Crystal  Symmetry  Case  Functional  Remark  Result
NaNbO3/Ba0.5Sr0.5Zr0.25Hf0.75O3 interface, pseudomorphic on SrZrO3(001)  -  -  an ML model of a dielectric-dependent hybrid + SOC  this method failed a lab check  electron barrier from the first layer into the second 2.33 eV
MnFe2Pd  Amm2  -  ML-r2SCAN meta-GGA  -  shear modulus 58 GPa
Fe0.61Zr0.23P0.1Si0.06 metallic glass  -  -  ML-r2SCAN meta-GGA  a learned potential made the glass; the modulus is about 15% above a fully relaxed glass's  Young's modulus 128 GPa
ScIn2PmO6  R3  -  ML-r2SCAN meta-GGA  -  hole mass 3.7 m_e
Cmcm CrB (021)/Cmcm Ta3N5 (001) interface  -  -  ML-r2SCAN+rVV10 with HSE06 band edges  this method failed a lab check  electron barrier 0.20 eV
Gd2K3MgO8  Cmme  -  ML-r2SCAN+U  -  electron effective mass 3.3 electron masses
CdCu3F12Tl4  Im-3  -  ML-HSE06 hybrid DFT  -  predicted band gap 3.53 eV
a-Se0.47Ta0.25Te0.22Sb0.06  -  -  ML-r2SCAN+rVV10  a learned potential made the glass  Young's modulus 31.2 GPa
a-AlPO4 on a 1L-MoSe2 substrate  -  -  ML-r2SCAN with hybrid band edges  a learned potential made the glass; this method failed a lab check  electron barrier 2.33 eV
1L-PtTe2 in contact with Pd (100)  -  -  ML-r2SCAN+rVV10 with HSE06 band edges  this method failed a lab check  electron barrier 1.01 eV
CuAg8Hg3Ge3HO16  P1  -  ML-r2SCAN meta-GGA  -  formation energy -0.72 eV per atom
Nb  Im-3m  dilute-limit Mn incorporation  ML-r2SCAN meta-GGA  -  heat of solution from its element 0.19 eV
In4Pd5Ti  Cmmm  neutral In-site vacancy, In-rich  ML-r2SCAN meta-GGA  -  formation energy 1.05 eV
Fddd TiSi2(001) on Pmn21 Cu3PSe4(010)  -  -  ML-r2SCAN+rVV10 with HSE06 band edges  this method failed a lab check  electron barrier 0.53 eV
As2CaO8Ti  I-4m2  antisite As on the Ti sublattice  ML-HSE06 hybrid DFT  further charges may be stable  transition level above valence band (+1/0) 2.63 eV
Pt8U  I4/mmm  -  ML-r2SCAN meta-GGA  -  bulk modulus 241 GPa
Bi4NiS7  C2/m  neutral S-site vacancy, S-rich  ML-r2SCAN+rVV10  -  formation energy 1.41 eV
P63/mmc C (0001)/R3m InSe (0001) interface  -  -  ML-r2SCAN+rVV10 with HSE06 band edges  this method failed a lab check  electron barrier -0.01 eV
largely disordered LuPt on a-HfO2  -  -  ML-r2SCAN meta-GGA  a learned potential made the glass; this method failed a lab check  effective work function 3.52 eV
AgGaSe2  I-42d  Si incorporated on the Ga sublattice  ML-DD-RSH-CAM  further charges may be stable  transition level above valence band (+1/0) 1.86 eV
GdPt6O  P4/mmm  (103) surface  ML-RPBE  -  adsorption energy of H by RPBE -0.53 eV
CNi2S15Zr15  Pmmn  -  ML-r2SCAN meta-GGA  -  bulk modulus 125 GPa
Ba4O12SiZr3  Im-3m  -  ML-r2SCAN meta-GGA  -  electron effective mass 0.69 electron masses
amorphous silicon magnesium boron oxynitride (Si0.64Mg0.26B0.1O1.167N0.349)  -  -  ML-r2SCAN+rVV10  a learned potential made the glass  Young's modulus 104 GPa
a-AlO0.6N0.6 on a Ge substrate  -  -  ML-r2SCAN with hybrid band edges  a learned potential made the glass; this method failed a lab check  electron barrier 2.00 eV
(130)-oriented F5Pb2 surface  Ibam  -  ML-r2SCAN+rVV10  -  surface energy 0.40 J/m²
CaSnO2  I4/m  (001) surface, from the bulk band edges  ML-HSE06 hybrid DFT  -  ionization energy 5.00 eV
AsHf5HgSb2  Cmcm  -  ML-r2SCAN meta-GGA  -  phonon-limited resistivity at 300 K 57 μΩ cm
amorphous Si44Ga35Ta21 oxide  -  -  ML-r2SCAN meta-GGA  a learned potential made the glass  formation energy -2.74 eV/atom
MnNbO4  I41md  -  ML-PBEsol+U  without LO-TO splitting  highest zone-center phonon 816 cm⁻¹
RbMg2Fe3As4P8O36  C2/c  -  ML-HSE06 hybrid DFT  -  predicted band gap 0.91 eV
GaTeSe2  P1  -  ML-r2SCAN+rVV10  -  bulk modulus 21.1 GPa